These notes report only estimates from a machine-learned model of what the named methods would give, not calculations or measurements. Some random noise has been added.

The short answer is that the surrogate r2SCAN meta-GGA dopant segregation energy (best interface site relative to the semiconductor interior, negative if the interface is preferred) for the oxygen interstitial at the junction of ZrSi2 and SiGe(110) (remark: an idealized interface) is about -1.5 eV.
Going by surrogate HSE06 hybrid DFT, the binding energy for neutral defects (positive if bound) for the complex formed by a C interstitial defect and a Fe interstitial defect in tetragonal germania should be about 1.6 eV.
For the barium-indium pair (Ba_Si–In_Si) in diamond cubic Si (#227), the surrogate HSE06 hybrid DFT binding energy (positive if they attract) (between neutral defects) is 0.89 eV.
For the pair binding energy (neutral pair from neutral constituents, energy released on pairing) for Li in an interstitial position adjacent to Mn in an interstitial position in zinc-blende Si$_{0.5}$Ge$_{0.5}$ (chemically ordered alloy), the surrogate HSE06 hybrid DFT value is 1.0 eV.
Method: surrogate r2SCAN meta-GGA; property: interfacial segregation energy; structure: a substitutional tellurium atom at the buried interface of Sc3Si5-covered Si(100) (remark: an idealized interface); value: about -3.12 eV.
The predicted relaxed separation work (lower of the values for leaving the impurity on the film or on the substrate) for Sn(100) bonded to baddeleyite-type HfO2(001) with sulfur at 1/3 monolayer coverage in between (remark: not checked against measurements), using surrogate r2SCAN meta-GGA, is 0.5 J m⁻².
With exchange and correlation described by surrogate r2SCAN meta-GGA, the work of separation after relaxation for Ru(0001) on TaB(111) with 0.20 ML of carbon trapped beneath the film (remark: not checked against measurements) is about 4.3 J m⁻².
The table lists the surrogate HSE06 hybrid DFT binding energy (positive if they attract) (between neutral defects) for the Hfᵢ-Ruᵢ complex in α-Ge as 1.64 eV.
If surrogate HSE06 hybrid DFT is used for a vacancy of Ga next to Ag on Ga's site in wurtzite GaN (P63mc), the resulting binding energy (positive if they attract) (between neutral defects) is about 0.60 eV.
Our surrogate r2SCAN meta-GGA estimate of the solute segregation energy (energy with the dopant at its preferred interface site less that with it in the semiconductor) for the Cu_i defect at the junction of Ir (fcc) and Si(110) (remark: an idealized interface) is -1.0 eV.
For the Au_i defect at the junction of Ba0.8La0.2O1.1 and Si(100) (remark: an idealized interface; a learned potential made the glass), the bulk-to-interface segregation energy at the surrogate r2SCAN meta-GGA level of theory is -2.30 eV.
